Learned estimates of DFT results for real and hypothetical materials (not calculations)

With ML-r2SCAN, we obtain for Co6Ge2Si [Amm2] a product of resistivity and electron mean free path along the most favourable axis of 17.1 ×10⁻¹⁶ Ω m².
Calculations on Ir2SrAs2 [P4/nmm] with ML-r2SCAN yield a product of resistivity and electron mean free path along the most favourable axis of 13.8 ×10⁻¹⁶ Ω m².